Estimates, from a fitted model

For each compound: ML-estimated high-frequency dielectric constant; ML-estimated atomic volume [Å³]
TiRb2Te3Br18 | 4.7, 35
Y2Rb3F9 | 2.0, 18.3
MnBi0.12Sb1.88Te4 | 30, 30
PdOs4As12 | 17, 17.6
Ba3Ce3Tb2SO11 | 4.0, 17.3
KFeMo2O8 | 3.7, 16.4
Y0.56In0.03Ga0.41N0.96As0.04 | 6.2, 14.1
HgCdS2 | 6.3, 25